Approximate values: calculated results with some random noise added.

Question: For WC(10-10) (P-6m2) on a CdSe(11-20) (P63mc) substrate (remark: this method failed a lab check: a barrier's change between two metals on one substrate), what is the ΦBn in approximate r2SCAN+rVV10 with HSE06 band edges? Answer: about -0.15 eV.
What does approximate r2SCAN with HSE06 band edges give for the ΦBn of a Nb3Sn contact on SiGe(110) (remark: this method failed its lab check)? 0.52 eV.
Entry for SrMg(100) (Pm-3m) on a CrN(100) (Fm-3m) substrate (remark: this method failed a lab check: a barrier's change between two metals on one substrate): approximate r2SCAN+rVV10 with HSE06 band edges ΦBn = 0.48 eV.
Within approximate r2SCAN with HSE06 band edges, the ΦBn for a TiIr3 contact on 4H-SiC(000-1) (remark: this method failed its lab check) comes to about 1.40 eV.
[approximate r2SCAN+rVV10 with HSE06 band edges] The ΦBn for Ta2N(10-10) (P-31m) on a SrCaSi(001) (Pnma) substrate (remark: this method failed a lab check: a barrier's change between two metals on one substrate) is about 1.02 eV.
The approximate r2SCAN with HSE06 band edges prediction for the ΦBn of HfGa3 on SiGe(001) (remark: this method failed its lab check) is about 0.69 eV.
Approximate r2SCAN+rVV10 with HSE06 band edges predicts the ΦBn for BaO(001) covered by Ir(001) to be about 2.1 eV.
The ΦBn for Sn(100) on Mg2SiO4(100) (olivine structure), according to approximate r2SCAN+rVV10 with HSE06 band edges, is about 3.65 eV.
The short answer is that the approximate r2SCAN with HSE06 band edges ΦBn for an Os contact on SiGe(110) is -0.10 eV.
At the approximate r2SCAN+rVV10 with HSE06 band edges level, the ΦBn for P42/mnm MoO2(100) on I4/mmm Ba4As2O(101) (remark: this method failed a lab check: a barrier's change between two metals on one substrate) is 0.62 eV.
The approximate r2SCAN with HSE06 band edges value of the ΦBn for a VP4 contact on 3C-SiC(110) (remark: this method failed its lab check) is about 0.0 eV.
For NbP(101) (I41md) on a HfO2(111) (Fm-3m) substrate (remark: this method failed a lab check: a barrier's change between two metals on one substrate), approximate r2SCAN+rVV10 with HSE06 band edges gives the ΦBn as about 1.5 eV.
Estimated ΦBn for LaRu2(111) (Fd-3m) on a BaCl2(001) (Pnma) substrate (remark: this method failed a lab check: a barrier's change between two metals on one substrate) (approximate r2SCAN+rVV10 with HSE06 band edges): about 2.04 eV.
